Formula & Space group & Method & Transverse acoustic velocity [km s⁻¹] \\
\hline
CdZr2F10 & C2/c, no. 15 & ML-DFT-r2SCAN & 2.38 \\
Mg2SnAsPd3Pt3 & R-3m & ML-DFT-r2SCAN & 1.66 \\
ZnIn2GeAs4 & I-42m, no. 121 & ML-r²SCAN+rVV10 & 2.50 \\
Hf4Sc4Si7 & I4/mmm, no. 139 & ML-DFT-r2SCAN & 3.57 \\
Ba2AgGa3 & Fmmm, no. 69 & ML-DFT-r2SCAN & 1.82 \\
SiZr3Fe4 & R-3m & ML-DFT-r2SCAN & 2.98 \\
ScGaO3 & R-3, no. 148 & ML-DFT-r2SCAN & 4.15 \\
ScMoN2 & P3m1, no. 156 & ML-DFT-r2SCAN & 4.76 \\
YAlAsO4 & P-1 & ML-DFT-r2SCAN & 3.45 \\
Ag3F8 & P21/c, no. 14 & ML-DFT-r2SCAN & 1.56 \\
Ca3Y2SiS4 & C2/m, no. 12 & ML-DFT-r2SCAN & 3.75 \\
KMgInS3 & P1, no. 1 & ML-r²SCAN+rVV10 & 2.13 \\
Sc4Mn5Ni2 & P2/m, no. 10 & ML-DFT-r2SCAN & 2.87 \\
NaLa2AlS5 & Cmc21 & ML-DFT-r2SCAN & 2.73 \\
LaPd2GeAs & I4mm, no. 107 & ML-DFT-r2SCAN & 2.33 \\
CaGe6N8 & Iba2, no. 45 & ML-DFT-r2SCAN & 3.76 \\